A fitted model's guesses for materials that may not exist (not calculations)

With ML-r²SCAN, we obtain for B19Co38Fe31Nb12 amorphous alloy (remark: a learned potential made the glass) a density of 8.0 g/cm³. Calculations on a-Mg0.68In0.32O1.16 with ML-r²SCAN+rVV10 (remark: a learned potential made the glass) yield a density of 4.6 g/cm³. Calculations on a-Ge0.47B0.46Sn0.07O1.77 with ML-r²SCAN+rVV10 (remark: a learned potential made the glass) yield a density of 3.1 g/cm³. Calculations on a-Hf0.4Ti0.31Al0.18La0.11O1.855 with ML-r²SCAN+rVV10 (remark: a learned potential made the glass) yield a density of 6.5 g/cm³. With ML-r²SCAN+rVV10, we obtain for a-La0.63Ti0.24Hf0.08Zr0.05O1.685 (remark: a learned potential made the glass) a density of 6.0 g/cm³. With ML-r²SCAN+rVV10, we obtain for a-Nb0.57Ta0.43O2.5 (remark: a learned potential made the glass) a density of 5.5 g/cm³. With ML-r²SCAN+rVV10, we obtain for amorphous Al54Ti35Ba11 oxide (remark: a learned potential made the glass) a density of 3.7 g/cm³. With ML-r²SCAN+rVV10, we obtain for a-Ge11Se46Si10Te33 (remark: a learned potential made the glass) a density of 4.5 g/cm³. With ML-r²SCAN+rVV10, we obtain for a-Bi10Sb29Se61 (remark: a learned potential made the glass) a density of 5.4 g/cm³. Calculations on a-Pb0.87Ge0.09Ga0.04O1.11 with ML-r²SCAN+rVV10 (remark: a learned potential made the glass) yield a density of 7.8 g/cm³. Calculations on amorphous Si70Ca30 oxide with ML-r²SCAN+rVV10 (remark: a learned potential made the glass) yield a density of 2.6 g/cm³. Calculations on a-W0.75Hf0.25O2.75 with ML-r²SCAN+rVV10 (remark: a learned potential made the glass) yield a density of 5.9 g/cm³. Calculations on amorphous In71Ni29 oxide with ML-r²SCAN+rVV10 (remark: a learned potential made the glass) yield a density of 6.7 g/cm³. With ML-r²SCAN+rVV10, we obtain for a-Al0.63La0.2Si0.17O1.585 (remark: a learned potential made the glass) a density of 3.8 g/cm³. With ML-r²SCAN+rVV10, we obtain for a-La0.86Nb0.14O1.64 (remark: a learned potential made the glass) a density of 6.1 g/cm³. Calculations on a-Si0.78Al0.14Zr0.08OxNy (N/(N+O) = 0.7) with ML-r²SCAN+rVV10 (remark: a learned potential made the glass) yield a density of 3.2 g/cm³. Calculations on a-La0.52Y0.48O1.5 with ML-r²SCAN+rVV10 (remark: a learned potential made the glass) yield a density of 5.7 g/cm³. Calculations on amorphous Fe57Ni25P18 with ML-r²SCAN (remark: a learned potential made the glass) yield a density of 7.5 g/cm³. With ML-r²SCAN+rVV10, we obtain for a-Al0.5B0.28Ca0.18Si0.04O1.43 (remark: a learned potential made the glass) a density of 2.7 g/cm³. Calculations on a-Se37Ta63 with ML-r²SCAN+rVV10 (remark: a learned potential made the glass) yield a density of 11.9 g/cm³. With ML-r²SCAN+rVV10, we obtain for a-In0.48Sn0.3Zn0.11Mg0.11O1.54 (remark: a learned potential made the glass) a density of 6.4 g/cm³. Calculations on a-Al33S7Se60 with ML-r²SCAN+rVV10 (remark: a learned potential made the glass) yield a density of 3.7 g/cm³. Calculations on amorphous Ge69As11Te17S3 with ML-r²SCAN+rVV10 (remark: a learned potential made the glass) yield a density of 5.2 g/cm³. With ML-r²SCAN+rVV10, we obtain for amorphous Si24As8Se68 (remark: a learned potential made the glass) a density of 3.5 g/cm³. Calculations on a-Ti0.64Zr0.24Si0.12O2 with ML-r²SCAN+rVV10 (remark: a learned potential made the glass) yield a density of 4.1 g/cm³. With ML-r²SCAN+rVV10, we obtain for a-Na0.87La0.13O0.63 (remark: a learned potential made the glass) a density of 3.4 g/cm³. With ML-r²SCAN+rVV10, we obtain for amorphous Hf42Al41Y17 oxynitride with 54% N (remark: a learned potential made the glass) a density of 6.7 g/cm³. With ML-r²SCAN+rVV10, we obtain for amorphous Ge6Se87Te7 (remark: a learned potential made the glass) a density of 4.3 g/cm³. With ML-r²SCAN+rVV10, we obtain for amorphous In36Se39S25 (remark: a learned potential made the glass) a density of 5.0 g/cm³. Calculations on amorphous Hf54N24Ta22 oxide with ML-r²SCAN+rVV10 (remark: a learned potential made the glass) yield a density of 7.8 g/cm³. With ML-r²SCAN+rVV10, we obtain for amorphous Zr91Mg9 oxynitride with 77% N (remark: a learned potential made the glass) a density of 5.4 g/cm³. Calculations on a-Si0.86W0.14OxNy (N/(N+O) = 0.05) with ML-r²SCAN+rVV10 (remark: a learned potential made the glass) yield a density of 2.9 g/cm³.